Machine-learning estimates, not calculations

crystal & functional & remark & work of separation [J/m²] \\
\hline
HfC(100)/HfSe2(0001) interface & ML-estimated r2SCAN+rVV10 & this method failed a lab check: work of separation & 0.66 \\
TaN(11-20) (P-62m)/InP(110) interface & ML-estimated r2SCAN+rVV10 & this method failed a lab check: work of separation & 0.73 \\
Pm-3m CsBr(100) on Pnma SrZrO3(010) & ML-estimated r2SCAN+rVV10 & - & 0.42 \\
Fe(100)/Na2HgO2(001) interface & ML-estimated r2SCAN+rVV10 & this method failed a lab check: work of separation & 1.25 \\
TiRu(111)/Bi2Te2S(0001) interface & ML-estimated r2SCAN+rVV10 & this method failed a lab check: work of separation & 2.49 \\
A15 W(110)/TiS3(001) interface & ML-estimated r2SCAN+rVV10 & this method failed a lab check: work of separation & 3.77 \\
TiN(001)/β-YF3-type YF3(111) stack & ML-estimated r2SCAN+rVV10 & this method failed a lab check: a work of adhesion's change between two substrates & 0.77 \\
Nb5B6(010)/cubic CdS(110) interface & ML-estimated r2SCAN+rVV10 & this method failed a lab check: work of separation & 2.15 \\
Pm-3m LaCd(111) on P6/mmm YSi2(10-10) & ML-estimated r2SCAN+rVV10 & - & 1.9 \\
ZrN(100)/NbB2(11-20) interface & ML-estimated r2SCAN+rVV10 & - & 3.28 \\
V5Si3(100)/orthorhombic perovskite BaTiO3(100) interface & ML-estimated r2SCAN+rVV10 & this method failed a lab check: work of separation & 3.15 \\
Ta2B(001)/cubic CdS(100) interface & ML-estimated r2SCAN+rVV10 & this method failed a lab check: work of separation & 3.11 \\
CoSn2(101)/MnPt(101) interface & ML-estimated r2SCAN+rVV10 & - & 2.37 \\
Pca21 HfO2(110) on Fm-3m PbF2(110) & ML-estimated r2SCAN+rVV10 & - & 1.45 \\
In(001)/Pd2Ge(10-10) interface & ML-estimated r2SCAN+rVV10 & - & 2.14 \\
Pt2B(10-10)/Ag3Sn(100) interface & ML-estimated r2SCAN+rVV10 & - & 2.33 \\
HfH2(101)/4H SiC(11-20) interface & ML-estimated r2SCAN+rVV10 & this method failed a lab check: work of separation & 2.49 \\
K2Se(110)/Sr3V2O8(01-12) interface & ML-estimated r2SCAN+rVV10 & - & 0.93 \\
MgH2(100)/Cu2CdGeTe4(001) interface & ML-estimated r2SCAN+rVV10 & - & 0.66 \\
Ag(110)/Rb2ZnCl4(001) interface & ML-estimated r2SCAN+rVV10 & this method failed a lab check: work of separation & 0.36 \\
MgAg(111)/Ge(111) interface & ML-estimated r2SCAN+rVV10 & this method failed a lab check: work of separation & 1.8 \\
CuZn(110)/antifluorite-type Li2O(111) stack & ML-estimated r2SCAN+rVV10 & this method failed a lab check: a work of adhesion's change between two substrates & 0.7 \\
Ni(001)/orthorhombic perovskite-type YAlO3(100) stack & ML-estimated r2SCAN+rVV10 & this method failed a lab check: a work of adhesion's change between two substrates & 1.81 \\
Pm-3m ZrIr3(111) on Fm-3m Xe(111) & ML-estimated r2SCAN+rVV10 & this method failed a lab check: work of separation & 0.32 \\